Approximate values from a learned model for real and hypothetical materials (not simulated directly)

[ML-r2SCAN, against HSE06's band edges] GeSiS4 in I-4, Ru on Ge's site: distance of the deepest charge transition level from the closer band edge = 1.4 eV
[ML-DFT-r2SCAN] VCuZnAl in P4mm: bulk modulus = 125 GPa
[ML-DFT-r2SCAN] Zr7O8N4 in P1, #1: sum of infrared (IR) band intensities = 29147 km/mol
[ML-DFT-r2SCAN] SrCsSi2NH6F22 in P1, #1: theoretical density = 2.6 g/cc
[ML-DFT-r2SCAN] ZnNaSb in Pbca, #61: cohesive energy with SOC = 2.1 eV/atom
[ML-r2SCAN with HSE06 band edges] GaLaO3 in Pnma, #62, Si substituting for Ga, in the growth environment that most promotes this defect (remark: further charges may be stable): formation energy at the VBM for charge state +1 = -2.1 eV
[ML-r2SCAN+rVV10] Mo2RuS4 in P1, #1: predicted hydrostatic deformation potential of the lowest direct gap (dE/d ln V) = 0.9 eV
[ML-DFT-r2SCAN] Cr3CN2 in P-6m2, #187: total magnetic moment per atom = 0.00 Bohr magnetons per atom
[ML-DFT-r2SCAN] Cu3S2 in R32, #155: imaginary part of the dielectric constant due to interband transitions at 1.25 eV = 3.4
[ML-r2SCAN+rVV10 with HSE06 band edges] film of wurtz-stannite Cu2CdSiSe4 (010) on cubic MgSe (100), coincidence cell 2: conduction band lineup (Cu2CdSiSe4 measured from MgSe) = -0.8 eV
[ML-r2SCAN+SOC] NaSr3YAs3O12F in P-3, #147: conduction band spin-splitting energy = 0 meV
[ML-DFT-r2SCAN] Sn3Tl4Li6O15 in Pmma, #51: optical birefringence = 0.09
[ML-r2SCAN+rVV10] Ga2Ba5As6 in Pbam, #55: DOS at the Fermi level = 0.027 per eV per atom
[ML-r2SCAN shifted to the HSE06 gap+SOC] BaCaSc4Te8 in Cmcm: photon energy at which the direct absorption coefficient reaches 1 μm⁻¹ = 1.2 eV
[ML-DFT-r2SCAN] Nb2BaO6 in Pbam, #55, temp. 300 K: thermal diffusivity α (lattice only) = 1.6 mm²/s
[ML-r2SCAN+U shifted to the HSE06 gap] TiCoAgO4 in Imma, #74: photon energy at which the direct absorption coefficient reaches 1 μm⁻¹ = 2.7 eV